Estimated by a model fitted to DFT

surrogate r²SCAN+rVV10 run on tetragonal TiAl3(001) covered by hexagonal HfB2(0001) finished: work of separation per unit area = 5.26 J/m^2
surrogate r²SCAN+rVV10 run on orthorhombic GdScO3(110) covered by orthorhombic MgSiN2(010) finished: work of separation per unit area = 2.37 J/m^2